Properties predicted by machine learning for materials that may not exist

We ran ML-r2SCAN+rVV10 on the (120) surface of orthorhombic SbCl₃ (antimony(III) chloride) (Pnma, No. 62) and found that its surface formation energy is 0.14 J m-2.